Estimates from a network trained on simulations for materials that may not exist (not simulated directly).

Q: What does ML-hybrid DFT (HSE06) give for monoclinic Zr4PdN2 (P21)?
A: The estimated bandgap energy is 0.00 eV.

Task: estimate the ML-hybrid DFT (HSE06) result for cubic Mg6HfO8 (P4332).
Answer: estimated bandgap energy 6.39 eV

Task: estimate the ML-GW (G0W0 from r2SCAN) result for monoclinic Ba9Sr3Sc4P12 (P21/c).
Answer: estimated bandgap energy 2.11 eV

Task: estimate the ML-hybrid DFT (HSE06) result for BaV2O6 (C2/m).
Answer: estimated bandgap energy 4.32 eV

Q: What does ML-hybrid DFT (HSE06) give for monoclinic LiSr2IO6 (C2/m)?
A: The estimated bandgap energy is 4.63 eV.

Task: estimate the ML-hybrid DFT (HSE06) result for rhombohedral Pb4MgS5 (R-3m).
Answer: estimated bandgap energy 1.05 eV

Task: estimate the ML-G0W0 with spin-orbit coupling result for triclinic Na12YbAlInSn16 (P-1).
Answer: estimated bandgap energy 0.76 eV

Task: estimate the ML-DD-RSH-CAM with spin-orbit coupling result for AgZn3InO5 (P1).
Answer: estimated bandgap energy 2.36 eV

Task: estimate the ML-DD-r2SCANH with spin-orbit coupling result for Sr2PaSb3 (C2/m).
Answer: estimated bandgap energy 0.89 eV

Task: estimate the ML-hybrid DFT (HSE06) result for triclinic Tl4Ag6Se3SBr2 (P-1).
Answer: estimated bandgap energy 1.54 eV

Q: What does ML-hybrid DFT (HSE06) give for hexagonal SmY2In3O9 (P63cm) (remark: 4f levels left out)?
A: The estimated bandgap energy is 3.63 eV.

Task: estimate the ML-HSE06+D3 result for Tl2Fe2HgSe4 (R-3c).
Answer: estimated bandgap energy 1.31 eV